Estimates, from a fitted model

Columns: ML-estimated highest phonon frequency [cm⁻¹]; ML-estimated melting point [K]; ML-estimated Debye characteristic temperature [K]; ML-estimated modulus of compression [gigapascals]
Ti2CoCdO6 = 720 1700 498 170
K0.03Li0.97AlH4 = 1800 440 464 14
CsScS2 (space group P63/mmc) = 350 1700 291 50
Lu1.14Ce0.86SO2 = 490 2400 335 120
Cs4CdP2 = 340 880 123 15
Sm2W4O11 (space group No. 15) = 800 2000 385 160
Mg0.95Fe0.05O = 480 2500 897 170
GdCuSb2 = 180 1400 210 72
Eu3WO6I3 = 690 1500 221 60
Rb2NaY0.99Cr0.01Cl6 = 290 1000 210 20
BaGeS3 = 450 1200 227 30
Rb0.1Li0.9GaS2 = 420 1200 340 48
ZrCoS3 = 360 1500 313 61
Sr2NiOsO6 = 730 1800 347 160
Pb0.4Sn0.4In0.2Te0.2As0.8 = 200 850 177 44
CsPbBr2.5Cl0.5 = 140 800 124 16
SrV1.75P0.25Ni2O8 = 990 1600 454 80
ordered CoS2.5Se0.5 = 440 1100 420 90
Na2.1K0.9LuSi2O7 = 1000 1600 448 76
Ge17H22Ga10 = 1700 440 265 22
GaLa0.01Ho0.99 = 200 1600 280 72
Ho3IrC = 450 1800 235 100
Sr2PdHf2O8 = 740 2100 426 150
SmBi3B4O12 = 1300 1300 339 80